| Compound | Symmetry | Functional | Result |
|---|---|---|---|
| tetragonal Am1 Te7 Tl1 Zr2 | I$\bar{4}$ | ML-r2SCAN+rVV10 | plasma frequency ω$_p$ 1.8 eV |
| tetragonal Fe1 Ni4 Pt4 | I4/mmm | ML-r2SCAN | plasma frequency ω$_p$ 5.7 eV |
| orthorhombic Ni5 Ru1 Sc6 | Cmmm | ML-r2SCAN | plasma frequency ω$_p$ 5.0 eV |
| Nb8Ag4C7O5 | P42/nnm | ML-r2SCAN | plasma frequency ω$_p$ 3.5 eV |
| monoclinic Al3 Co8 Fe1 Zn12 | C2/m | ML-r2SCAN | plasma frequency ω$_p$ 2.9 eV |
| monoclinic Au1 Ge4 Ni7 Rh4 Zn2 | C2/m | ML-r2SCAN | plasma frequency ω$_p$ 3.4 eV |
| BaCu2Sb4 | Ama2 | ML-r2SCAN | plasma frequency ω$_p$ 3.5 eV |
| rhombohedral Rh6 Sn5 | R$\bar{3}$m | ML-r2SCAN, from the Fermi surface | mean plasma energy ħω_p 3.7 eV |
| orthorhombic Al7 Fe5 Sr1 | Imm2 | ML-r2SCAN, from the Fermi surface | mean plasma energy ħω_p 3.2 eV |
| cubic ordered Al$_{0.4}$Ga$_{0.6}$Ni$_{10}$B$_3$ | Fm$\bar{3}$m | ML-r2SCAN | plasma frequency ω$_p$ 2.5 eV |
| orthorhombic Ag5 Ta1 | Cmmm | ML-r2SCAN | plasma frequency ω$_p$ 4.8 eV |
| orthorhombic Cu3 Hf2 Ni3 | Fmmm | ML-r2SCAN | plasma frequency ω$_p$ 3.6 eV |
| monoclinic Ru2 Te6 Ti1 | C2/m | ML-r2SCAN+rVV10 | plasma frequency ω$_p$ 1.6 eV |
| cubic Hf9 Mg3 Rh4 | Pm$\bar{3}$m | ML-r2SCAN, from the Fermi surface | mean plasma energy ħω_p 2.3 eV |
| hexagonal Al4 Ge1 N3 | P6$_3$/mmc | ML-r2SCAN | plasma frequency ω$_p$ 4.6 eV |
| tetragonal Nb1 O1 | P4$_2$/mnm | ML-r2SCAN | plasma frequency ω$_p$ 4.3 eV |
| orthorhombic Hf3 Pt2 Sc1 | Pmc2$_1$ | ML-r2SCAN | plasma frequency ω$_p$ 2.5 eV |
| monoclinic Ge13 Ir1 P1 Si17 | Pm | ML-r2SCAN | plasma frequency ω$_p$ 1.2 eV |
| orthorhombic Ba2 Ga3 Pt1 | Cmme | ML-r2SCAN, from the Fermi surface | mean plasma energy ħω_p 2.6 eV |
| Ir3Au5 | P2/m | ML-r2SCAN | plasma frequency ω$_p$ 5.0 eV |
| orthorhombic Al1 Hf3 O1 | Cmcm | ML-r2SCAN | plasma frequency ω$_p$ 3.7 eV |
| La3RhPt2In2Sn | Amm2 | ML-r2SCAN | plasma frequency ω$_p$ 3.1 eV |
| rhombohedral Hf4 Mg1 S8 | R$\bar{3}$ | ML-r2SCAN+rVV10 | plasma frequency ω$_p$ 3.1 eV |
| CaCu5-type SrPt$_5$ | - | ML-r2SCAN | plasma frequency ω$_p$ 5.0 eV |